Approximate values from a learned model for possibly hypothetical materials:

calcium magnesium copper phosphide (Ca$_{2}$Mg$_{2}$CuP$_{3}$) [P6$_{3}$/mmc, No. 194], C-for-P substitution by ML-HSE06 (remark: further charges may be stable) -> transition level ε(−1/0) measured from the VBM 0.03 eV
SrPd(CN)$_{4}$ [I4/m, No. 87], N interstitial by ML-HSE06 (remark: further charges may be stable) -> transition level ε(−1/0) measured from the VBM 2.55 eV
calcium antimonide (Ca$_{3}$Sb$_{2}$) [P-3m1, No. 164], vacancy on the Ca sublattice by ML-HSE06 (remark: further charges may be stable) -> transition level ε(−1/0) measured from the VBM 0.01 eV
TeO$_{2}$ [Pbca, No. 61], Hf-for-Te substitution by ML-r2SCAN+rVV10 with HSE06 band edges (remark: further charges may be stable) -> transition level ε(−1/0) measured from the VBM 2.90 eV
GaGe$_{3}$N$_{5}$ [P1, No. 1], C-for-N substitution by ML-r2SCAN with HSE06 band edges (remark: further charges may be stable) -> transition level ε(−1/0) measured from the VBM 1.52 eV
copper magnesium gallium selenide (CuMg$_{2}$GaSe$_{4}$) [I-42m, No. 121], P-for-Se substitution by ML-DD-RSH-CAM (remark: further charges may be stable) -> transition level ε(−1/0) measured from the VBM 1.79 eV
magnesium indium tin arsenide (MgIn$_{2}$SnAs$_{4}$) [I-42m, No. 121], Al-for-Sn substitution by ML-r2SCAN+rVV10 with HSE06 band edges (remark: further charges may be stable) -> transition level ε(−1/0) measured from the VBM 0.01 eV
copper aluminum oxide (CuAlO$_{2}$) [P6$_{3}$/mmc, No. 194], Cl-for-O substitution by ML-HSE06 (remark: further charges may be stable) -> transition level ε(−1/0) measured from the VBM 3.43 eV
ordered Sn$_{0.5}$Ge$_{0.5}$CuS$_{2}$ [Imm2, No. 44], vacancy on the Cu sublattice by ML-HSE06 (remark: further charges may be stable) -> transition level ε(−1/0) measured from the VBM 0.02 eV
magnesium tantalum oxide (MgTa$_{2}$O$_{6}$) [P4$_{2}$/mnm, No. 136], Nb-for-Ta substitution by ML-r2SCAN with HSE06 band edges (remark: further charges may be stable) -> transition level ε(−1/0) measured from the VBM 3.84 eV
calcium cerium hafnium phosphide (Ca$_{3}$Ce$_{2}$HfP$_{6}$) [C2/m, No. 12], vacancy on the P sublattice by ML-r2SCAN+rVV10 with HSE06 band edges (remark: further charges may be stable) -> transition level ε(−1/0) measured from the VBM 0.98 eV
CaZr$_{2}$TeO$_{8}$ [Cmmm, No. 65], N-for-Te substitution by ML-r2SCAN with HSE06 band edges (remark: further charges may be stable) -> transition level ε(−1/0) measured from the VBM 1.60 eV
zinc calcium telluride (Zn$_{3}$CaTe$_{4}$) [I-42m, No. 121], Te-on-Zn antisite defect by ML-r2SCAN+rVV10 with HSE06 band edges (remark: further charges may be stable) -> transition level ε(−1/0) measured from the VBM 1.38 eV
Al$_{2}$SiO$_{5}$ [P-1, No. 2], B-for-Si substitution by ML-r2SCAN with HSE06 band edges (remark: further charges may be stable) -> transition level ε(−1/0) measured from the VBM 2.22 eV
ordered Mg$_{0.5}$Cd$_{0.5}$Te [Pmc2$_{1}$, No. 26], Li-for-Mg substitution by ML-r2SCAN+rVV10 with HSE06 band edges (remark: further charges may be stable) -> transition level ε(−1/0) measured from the VBM 0.28 eV
Ca$_{4}$Al$_{2}$Si$_{2}$O$_{11}$ [C2, No. 5], Mg-for-Al substitution by ML-DD-RSH-CAM (remark: further charges may be stable) -> transition level ε(−1/0) measured from the VBM 2.06 eV
FeTaO4 [I41md], interstitial Ta by ML-DD-RSH-CAM (remark: further charges may be stable) -> transition level ε(−1/0) measured from the VBM 4.07 eV
strontium yttrium gadolinium oxide (Sr$_{6}$Y$_{2}$Gd$_{4}$O$_{15}$) [C2, No. 5], Mg-for-Y substitution by ML-r2SCAN with HSE06 band edges (remark: further charges may be stable) -> transition level ε(−1/0) measured from the VBM 1.13 eV
Tl3Fe2S4 [Pnma], Pb on Tl's site by ML-HSE06 (remark: further charges may be stable) -> transition level ε(−1/0) measured from the VBM 1.79 eV
yttrium niobium oxide (YNbO$_{4}$) [I4$_{1}$/a, No. 88], vacancy on the Nb sublattice by ML-r2SCAN with HSE06 band edges (remark: further charges may be stable) -> transition level ε(−1/0) measured from the VBM 2.20 eV
C$_{4}$H$_{8}$Cl$_{2}$O$_{2}$Sn [C2/c, No. 15], vacancy on the H sublattice by ML-r2SCAN+rVV10 with HSE06 band edges (remark: further charges may be stable) -> transition level ε(−1/0) measured from the VBM 3.87 eV
strontium oxide (SrO$_{2}$) [Pnma, No. 62], N-for-O substitution by ML-HSE06 (remark: further charges may be stable) -> transition level ε(−1/0) measured from the VBM 3.14 eV
aluminum tantalum oxide (AlTaO$_{4}$) [I4$_{1}$md, No. 109], C-for-O substitution by ML-r2SCAN with HSE06 band edges (remark: further charges may be stable) -> transition level ε(−1/0) measured from the VBM 2.43 eV
RbHfTiN3 [Cmcm], Ti vacancy by ML-HSE06 (remark: further charges may be stable) -> transition level ε(−1/0) measured from the VBM 1.19 eV
ordered CdSn$_{0.5}$Si$_{0.5}$P$_{2}$ [I-4, No. 82], vacancy on the Si sublattice by ML-r2SCAN+rVV10 with HSE06 band edges (remark: further charges may be stable) -> transition level ε(−1/0) measured from the VBM 1.75 eV
La3MgAlS7 [P63], Al on Mg's site by ML-HSE06 (remark: further charges may be stable) -> transition level ε(−1/0) measured from the VBM 2.93 eV
silver tungsten oxide (Ag$_{2}$WO$_{4}$) [C2/c, No. 15], vacancy on the Ag sublattice by ML-r2SCAN with HSE06 band edges (remark: further charges may be stable) -> transition level ε(−1/0) measured from the VBM 0.49 eV
SrCa2S3 [Immm], Sr on Ca's site by ML-DD-RSH-CAM (remark: further charges may be stable) -> transition level ε(−1/0) measured from the VBM 4.24 eV
stannite Ag$_{2}$ZnSnS$_{4}$, Ca-for-Sn substitution by ML-HSE06 (remark: further charges may be stable) -> transition level ε(−1/0) measured from the VBM 0.38 eV
Sn5(AsO4)3F [P63/m], interstitial As by ML-HSE06 (remark: further charges may be stable) -> transition level ε(−1/0) measured from the VBM 2.17 eV
BN [P63/mmc], O on B's site by ML-PBE0 (remark: further charges may be stable) -> transition level ε(−1/0) measured from the VBM 3.76 eV
ordered AgInSe$_{0.5}$S$_{1.5}$ [C2, No. 5], vacancy on the Se sublattice by ML-HSE06 (remark: further charges may be stable) -> transition level ε(−1/0) measured from the VBM 1.42 eV